Machine-learning estimates, not calculations

Within estimated r2SCAN, zirconium migration by the interstitial mechanism in SrTiO3 [I4/mcm] (tetragonal, charge +2) is found to have an activation energy for migration of 1.76 eV. Within ML-estimated r2SCAN, the 0 state of diffusing Sn interstitials in zircon, ZrSiO4 is found to have a diffusion barrier of 0.48 eV. Within ML-r2SCAN, Bi(Rh) diffusing via V(Rh) in Rh (fcc) is found to have a migration barrier of 2.11 eV. Interstitially diffusing As, q = +1 in crystalline InGaZnO4, with Ga and Zn ordered in rows was studied in estimated HSE06, where its activation energy for migration equals 0.84 eV.